crystal; theory; remark; unrelaxed W_sep [J/m2]
LaPt on amorphous Al2O3; ML-DFT-r2SCAN; a learned potential made the glass; 2.3
Ti3Ag on amorphous Al2O3; ML-DFT-r2SCAN; a learned potential made the glass; 2.4
a-ZrO2–Ca3Ga interface; ML-DFT-r2SCAN; a learned potential made the glass; 3.4
a-HfO2–Mg3Be interface; ML-DFT-r2SCAN; a learned potential made the glass; 2.0
a-Al2O3–Co3Os interface, interfacial oxygen 7 nm⁻²; ML-DFT-r2SCAN; a learned potential made the glass; 1.8
Tl3Hf on amorphous Al2O3; ML-DFT-r2SCAN; a learned potential made the glass; 0.6
a-ZrO2–GaMg interface; ML-DFT-r2SCAN; a learned potential made the glass; 1.9
a-ZrO2–RhTi interface; ML-DFT-r2SCAN; a learned potential made the glass; 3.3
a-Al2O3–crystalline Ni3Al interface; ML-DFT-r2SCAN; a learned potential made the glass; 1.5
a-HfO2–BeCa interface; ML-DFT-r2SCAN; a learned potential made the glass; 2.8
a-Al2O3–W3Ta interface; ML-DFT-r2SCAN; a learned potential made the glass; 2.7
a-ZrO2–largely disordered AgAl interface, interfacial oxygen 4.5 nm⁻²; ML-DFT-r2SCAN; a learned potential made the glass; 3.8
a-Al2O3–largely disordered Hf3Ca interface, interfacial oxygen 4.5 nm⁻²; ML-DFT-r2SCAN; a learned potential made the glass; 3.3
a-HfO2–Hf3Au interface; ML-DFT-r2SCAN; a learned potential made the glass; 3.6
largely disordered CaNb on amorphous ZrO2; ML-DFT-r2SCAN; a learned potential made the glass; 4.1
a-HfO2–crystalline AlW interface, interfacial oxygen 7 nm⁻²; ML-DFT-r2SCAN; a learned potential made the glass; 3.0
crystalline Ti3WC4 on amorphous HfSiO4 with 7 O/nm² between them; ML-DFT-r2SCAN; a learned potential made the glass; 1.5
a-Al2O3–Rh3Ti interface; ML-DFT-r2SCAN; a learned potential made the glass; 1.8
crystalline Zr3Pt on amorphous HfSiO4; ML-DFT-r2SCAN; a learned potential made the glass; 3.0
a-Al2O3–largely disordered CuSc interface, interfacial oxygen 7 nm⁻²; ML-DFT-r2SCAN; a learned potential made the glass; 3.4
a-HfSiO4–CrNb interface, interfacial oxygen 4.5 nm⁻²; ML-DFT-r2SCAN; a learned potential made the glass; 1.8
a-HfSiO4–Ru3Ti interface; ML-DFT-r2SCAN; a learned potential made the glass; 1.7
Ir3V on amorphous HfO2 with 4.5 O/nm² between them; ML-DFT-r2SCAN; a learned potential made the glass; 2.9
a-HfO2–crystalline Al3Ta interface; ML-DFT-r2SCAN; a learned potential made the glass; 2.1
a-ZrO2–crystalline Nb3HfC4 interface; ML-DFT-r2SCAN; a learned potential made the glass; 1.9
a-Al2O3–crystalline Ta3NbC4 interface, interfacial oxygen 2 nm⁻²; ML-DFT-r2SCAN; a learned potential made the glass; 2.9
a-ZrO2–crystalline RhC interface; ML-DFT-r2SCAN; a learned potential made the glass; 1.9
SnV on amorphous Al2O3; ML-DFT-r2SCAN; a learned potential made the glass; 0.4
a-ZrO2–Ag3Mn interface; ML-DFT-r2SCAN; a learned potential made the glass; 0.7
a-Al2O3–Zr3Sn interface; ML-DFT-r2SCAN; a learned potential made the glass; 1.9
a-HfO2–Pt3Ag interface; ML-DFT-r2SCAN; a learned potential made the glass; 1.3
a-Al2O3–Os3Ta interface; ML-DFT-r2SCAN; a learned potential made the glass; 2.4